Estimates, from a fitted model

Columns: ML-estimated low-frequency dielectric constant; ML-estimated thermal conductivity [W/(m K)]; ML-estimated mean atomic volume [Å³]
GaAs2, 16 5.4 22.7
KZnVO4, 7.7 2.0 16.08
LiBiRu2O6, 27 2.3 11.41
Cs2Ge2S12TeTi4, 23 0.64 25.0
PbTi0.51Sn0.49O3 [P4mm], 799 2.5 13.17
Sr4GdB3O10, 11 1.5 13.62
RbCoC4B4 [C2/c], 10 23 11.23
KSNO2 [P21/c], 5.0 1.6 17.53